Surrogate-model predictions

Formula  Theory  Remark  W_sep [J/m2]
P-6m2 TaN (10-10)/R-3 CaSnO3 (01-12) stack  surrogate r2SCAN+rVV10  this method failed a lab check: work of separation  1.56
Fm-3m Cu (110)/I-42d CdSnP2 (110) stack  surrogate r2SCAN+rVV10  this method failed a lab check: work of separation  1.91
Fm-3m Al (111)/Pnma Ca2GeO4 (100) stack  surrogate r2SCAN+rVV10  this method failed a lab check: work of separation  0.74
Li (110) on a rock salt-structured NbC (001) substrate  surrogate r2SCAN+rVV10  this method has passed no lab check, and failed one on pairs that react  1.74
P63/mmc AuSn(10-10) on R-3m KSmS2(10-14)  surrogate r2SCAN+rVV10  this method failed a lab check: work of separation  0.67
Cmcm TiSi2 (021)/Fm-3m Co2MnSi (111) stack  surrogate r2SCAN+rVV10  -  4.45
I4/mmm WSi2 (101)/P4mm BaTiO3 (110) stack  surrogate r2SCAN+rVV10  this method failed a lab check: work of separation  1.61
C2/m Ni3Sn4(100) on Pnma Sr2Ge(001)  surrogate r2SCAN+rVV10  this method failed a lab check: work of separation  1.8
CuPd (110) on a HfO2 (210) (polar orthorhombic hafnia type) substrate  surrogate r2SCAN+rVV10  this method failed a lab check: a work of adhesion's change between two substrates  1.34
C2/m Pt3Si (11-1)/P4/nmm NdOCl (001) stack  surrogate r2SCAN+rVV10  this method failed a lab check: work of separation  0.51
P-6m2 TaN (10-10)/F-43m CuBr (110) stack  surrogate r2SCAN+rVV10  this method failed a lab check: work of separation  0.52
Sr (111) on a Si-ended W5Si3-structured W5Si3 (110) substrate  surrogate r2SCAN+rVV10  this method has passed no lab check, and failed one on pairs that react  1.85